Estimates for ideal, clean interfaces

{"compound": "SrSn(001) on top of LiPd(10-11)", "method": "ML-predicted r²SCAN+rVV10", "work of separation W_sep [J m⁻²]": 1.66}
{"compound": "Pt(110) on top of WB2(0001)", "method": "ML-predicted r²SCAN+rVV10", "work of separation W_sep [J m⁻²]": 5.79}
{"compound": "YMg(100) on top of NdHg(111)", "method": "ML-predicted r²SCAN+rVV10", "work of separation W_sep [J m⁻²]": 2.15}
{"compound": "Pnma Sb2S3(101) on Pnma MoO3(100)", "method": "ML-predicted r²SCAN+rVV10", "work of separation W_sep [J m⁻²]": 0.16}